NbAu₂ contact on AlGaN₂(0001) / ML-DFT (r2SCAN) / specific interface energy γi: 1.4 J/m²
Ta₃B₄ contact on InP(110) / ML-DFT (r2SCAN) / specific interface energy γi: 1.6 J/m²